Estimates, from a fitted model

Table. ML-estimated band gap [eV].
BaNb<sub>2</sub>V<sub>2</sub>O<sub>11</sub>, 2.09
Se0.85S0.15O3, 4.26
NaSmSe2, 2.85
LiCl<sub>0.9</sub>I<sub>0.1</sub>, 7.94
SnBaS3, 1.69
Nd<sub>0.73</sub>Ga<sub>0.27</sub>P, 0.80
Ca3MgCrO7, 2.26
KTiMnF<sub>7</sub> (P2/m), 3.85
TeBrF, 2.22
NiAs<sub>2</sub>RhC<sub>5</sub>O<sub>5</sub>, 3.06
PbMo<sub>0.37</sub>W<sub>0.63</sub>O<sub>4</sub>, 3.63
Cu<sub>3</sub>Sb<sub>0.88</sub>Sn<sub>0.12</sub>S<sub>4</sub>, 0.90
Ag<sub>0.05</sub>Na<sub>1.95</sub>B<sub>8</sub>O<sub>13</sub>, 4.76
CsSc(TeO3)2, 3.95
Tl2Ag2SnS4, 1.89
Ag<sub>2</sub>Cd<sub>3</sub>S<sub>4</sub>, 1.77
KNbGe<sub>2</sub>O<sub>7</sub> (P4bm), 4.04
Ta<sub>0.05</sub>Nb<sub>0.95</sub>O<sub>2</sub>I, 1.57
Sm<sub>0.96</sub>Gd<sub>0.04</sub>B<sub>3</sub>O<sub>6</sub>, 6.85
KTbSe<sub>2</sub> (R-3m), 3.02
Al<sub>0.9</sub>In<sub>0.1</sub>N, 4.96
Zn(RuO3)2 (P42/mnm), 0.20
BiBaFTe0.54Se0.46, 0.78
Pb<sub>0.98</sub>Hg<sub>0.02</sub>Te, 0.30
Li<sub>2</sub>CdGeSe<sub>4</sub>, 2.20
In<sub>0.94</sub>Ga<sub>0.06</sub>As, 0.46
Cs<sub>3</sub>WFO<sub>4</sub> (P4/nmm), 4.80
Ba<sub>0.017</sub>Ga<sub>0.983</sub>CuS<sub>2</sub>, 2.48
GaAgSi3Se8, 2.52
Al<sub>0.83</sub>Ga<sub>0.17</sub>P, 2.46
ZnC<sub>0.99</sub>Zr<sub>0.01</sub>O<sub>3</sub>, 5.57
Ta<sub>2</sub>SnS<sub>6</sub>, 1.01